- ZrMg2Al in No. 123: ML-r²SCAN Debye temperature 470 K
- BaYMg4 in No. 216: ML-r²SCAN Debye temperature 269 K
- SrIn2Se4 in P1: ML-r²SCAN Debye temperature 189 K
- Ti7CoNiBi2P2 in No. 99: ML-r²SCAN Debye temperature 359 K